Machine-learning estimates, not calculations

When the nearest-neighbour configuration of substitutional Mg on the Hf site and substitutional Be on the Hf site in monoclinic HfO2 (P21/c) is calculated with ML-predicted HSE06, the pair binding energy at total charge +1 is 1.31 eV.
We ran ML-r2SCAN on Mn on interstitial sites, q = +2 in SiC (4H) and found that its migration barrier is 2.91 eV.
When a complex of arsenic at the oxygen position and vanadium in an interstitial position in m-zirconia is calculated with surrogate HSE06, the binding energy (positive if they attract) (As_O(-1) + vanadium_i(0) → As_O–vanadium_i(-1)) is 0.61 eV.
When the Hf_Al-Re_Al complex in θ-Al2O3 (C2/m) is calculated with ML-estimated HSE06, the binding energy (positive if they attract) (Hf_Al(0) + Re_Al(-1) → Hf_Al–Re_Al(-1)) is 1.09 eV.